Rough figures, taken from calculations and perturbed at random.

Within approximate DFT (r2SCAN), the donor level (0/+) above E_v for the tin-fluorine pair (Sn_{In}–F_{i}) in bixbyite indium oxide (remark: Sn_In–F_i(+1) is lower with its parts further apart) comes to 0.06 eV.
Note that the approximate hybrid DFT (HSE06) double acceptor level (2-/-) above E_v for the germanium-vacancy pair (GeGa–VGa) in hexagonal gallium nitride is 1.2 eV.
Here the transition level (0/2+) above E_v for the fluorine-hafnium pair (FO–HfAl) in θ-alumina is given by approximate hybrid DFT (HSE06) as about 4.77 eV.
For the carbon-silicon pair (CAl–SiAl) in sapphire (alumina) (remark: C_Al–Si_Al(-2) has rearranged away from the named sites; the host may rearrange around C_Al–Si_Al(-2)), the double acceptor level (2-/-) above E_v at the approximate DFT (r2SCAN) level of theory is 4.4 eV.
Going by approximate hybrid DFT (HSE06), the donor level (0/+) above E_v for the lithium-hydrogen pair (Li_{Ga}–H_{i}) in wurtzite gallium nitride should be 0.28 eV.
The short answer is that the approximate DFT (r2SCAN) transition level (3-/-) above E_v for the gallium-titanium pair (GaAl–TiAl) in α-alumina is about 7.1 eV.
Note that the approximate PBE0 double acceptor level (2-/-) above E_v for the carbon-lithium pair (CN–LiAl) in wurtzite aluminum nitride (#186) (remark: C_N–Li_Al can rearrange into a lower defect) is about 2.26 eV.
For a system consisting of the hafnium-nitrogen pair (HfIn–NO) in c-indium oxide, the approximate hybrid DFT (HSE06) double donor level (+/2+) above E_v is about 1.36 eV.
For the transition level (2-/0) above E_v of an oxygen self-interstitial (O_{i}) in m-hafnium oxide, approximate PBE0 yields about 2.56 eV.
Approximate PBE0 puts the donor level (0/+) above E_v for the silicon-fluorine pair (Si_{Ga}–F_{i}) in IGZO (#10, modeled as an ordered alloy) (remark: Si_Ga–F_i(0) can rearrange into a lower defect; Si_Ga–F_i can rearrange into a lower defect) at about 1.05 eV.
For the transition level (2-/0) above E_v for the carbon-carbon pair (CO–CSi) in α-quartz silica (#154) (remark: C_O–C_Si(-2) has rearranged away from the named sites), the approximate DFT (r2SCAN) value is about 4.93 eV.
Using approximate hybrid DFT (HSE06), we find that the double acceptor level (2-/-) above E_v for the hafnium-nitrogen pair (HfAl–NO) in corundum (alumina) is about 8.03 eV.
Within approximate DFT (r2SCAN), the transition level (0/2+) above E_v for the chlorine-magnesium pair (ClO–MgAl) in alpha-alumina (#167) comes to about 0.25 eV.
Approximate DFT (r2SCAN) puts the double donor level (+/2+) above E_v for F on O's site next to Ta on Hf's site in HfZrO4 (Pc, an ordered alloy) at 3.14 eV.
The approximate hybrid DFT (HSE06) functional places the transition level (-/2+) above E_v for the carbon-niobium pair (CO–NbHf) in monoclinic hafnium oxide (#14) at about 2.91 eV.
We report the approximate hybrid DFT (HSE06) transition level (3+/4+) above E_v for the aluminum-nitrogen pair (AlY–NO) in cubic yttrium oxide (#206) as about 0.92 eV.
